Q: What does ML-r²SCAN+rVV10 give for amorphous P62Bi26Hf12 oxide (remark: a learned potential made the glass)?
A: The formation energy is -2.30 eV/atom.

Task: estimate the ML-r²SCAN+rVV10 result for amorphous Nb80Cu7Na8Mg5 oxide (remark: a learned potential made the glass).
Answer: formation energy -2.77 eV/atom

Q: What does ML-r²SCAN+rVV10 give for a-Si–Y–Ca–O (27.5 at.% Si, 4.2 at.% Y, 3.5 at.% Ca and 64.8 at.% O) (remark: a learned potential made the glass)?
A: The formation energy is -3.11 eV/atom.

Task: estimate the ML-r²SCAN+rVV10 result for amorphous Si9Te91 (remark: a learned potential made the glass).
Answer: formation energy 0.10 eV/atom